Estimates for ideal, clean interfaces

| Crystal | Functional | Remark | Result |
|---|---|---|---|
| P-62m TaN(10-10) on Fd-3m ZrW2(110) | ML-r2SCAN+rVV10 | - | interface separation energy 4.78 J m⁻² |
| film of orthorhombic TiB (001) on hexagonal Er (0001) | ML-r2SCAN+rVV10 | - | interface separation energy 3.74 J m⁻² |
| film of cubic HoTl (111) on trigonal Ti2O (0001) | ML-r2SCAN+rVV10 | - | interface separation energy 3.07 J m⁻² |
| film of tetragonal FePt (001) on tetragonal Sr3Ti2O7 (001) | ML-r2SCAN+rVV10 | this method failed a lab check: work of separation | interface separation energy 0.75 J m⁻² |
| film of cubic SrPd2 (111) on tetragonal MnPd (001) | ML-r2SCAN+rVV10 | - | interface separation energy 2.22 J m⁻² |
| film of tetragonal TiGa3 (112) on cubic LaPb3 (110) | ML-r2SCAN+rVV10 | - | interface separation energy 1.54 J m⁻² |
| film of orthorhombic Al2TiO5 (010) on orthorhombic MoO3 (100) | ML-r2SCAN+rVV10 | - | interface separation energy 0.23 J m⁻² |
| Pd(001) on MgSiN2(100) (β-NaFeO2 structure) | ML-r2SCAN+rVV10 | this method failed its lab check | work of interfacial separation per unit area 2.44 J m⁻² |